About these data: all values are estimated by a machine-learned model of the named method and are neither calculated nor measured. Some random noise has been added.

According to ML-predicted r2SCAN meta-GGA, the energy of segregation (dopant at the optimal interface site minus dopant in the semiconductor) for Sn on the Si sublattice at the interface of La (fcc) on Si(001) (remark: an idealized interface) equals -0.6 eV.
In the ML-predicted r2SCAN meta-GGA description of Pt on Si(110) with one Zr atom in an interstitial position at the interface (remark: an idealized interface), the interface segregation energy (lowest-energy interface site minus semiconductor bulk site) is -2.7 eV.
Entry for substitutional S on the Si site located at the Si(001)/NbCr2 boundary (remark: an idealized interface): ML-predicted r2SCAN meta-GGA best-site segregation energy = about -2.4 eV.
System: an interstitial Pd atom at the buried interface of PtGe2-covered Si(110) (remark: an idealized interface); functional: ML-predicted r2SCAN meta-GGA; dopant segregation energy (positive if the dopant prefers the semiconductor interior to every interface site): about -1.3 eV.
In the ML-predicted r2SCAN meta-GGA description of a single Cl interstitial at the interface between Y and Si(001) (remark: an idealized interface), the interface segregation energy (referenced to the dopant inside the semiconductor, negative if the best interface site attracts it) is -6.1 eV.
Modelling one Au atom in an interstitial position at an interface site in the PdGe/Si(111) stack (remark: an idealized interface) with ML-predicted r2SCAN meta-GGA, one finds that the interface segregation energy (lowest-energy interface site minus semiconductor bulk site) is -2.5 eV.
For reference, the ML-predicted r2SCAN meta-GGA best-site segregation energy for one Ni atom in an interstitial position located at the Si(001)/Al2Ti2O7 boundary (remark: an idealized interface; a learned potential made the glass) is -0.2 eV.
Based on ML-predicted r2SCAN meta-GGA, the segregation energy (negative when the best interface site is more stable than a site inside the semiconductor) for the Ni interstitial at the plane of contact between Na (bcc) and SiGe(110) (remark: an idealized interface) is estimated at -0.9 eV.
Turning to Al occupying one Si site at the junction of Y5Ge3 and Si(001) (remark: an idealized interface), the ML-predicted r2SCAN meta-GGA dopant segregation energy (best interface site relative to the semiconductor interior, negative if the interface is preferred) amounts to -1.6 eV.
If ML-predicted r2SCAN meta-GGA is used for the YIr/Si(001) interface with a single Zn atom replacing Si (remark: an idealized interface), the resulting best-site segregation energy (interface minus semiconductor interior) is about -2.0 eV.
